rhombohedral LiN2 (R-3m, rhombohedral) by ML-DFT-PBEsol => energy of formation -0.27 eV/atom
tetragonal Na2BaCu2Mo3O12 (I41/acd, tetragonal) by ML-DFT-PBEsol => estimated band gap 1.03 eV